Surrogate-model predictions for materials that may not exist (not simulated directly)

Hg3HfAl8 [R3m] by ML-DFT-r2SCAN (remark: probably metallic, and in good metals electrons carry most of the heat) → minimum lattice thermal conductivity 0.676 W/(m K)
NaGa3P2Se2 [C2] by ML-DFT-r2SCAN → magnetic moment 0.000 μB/atom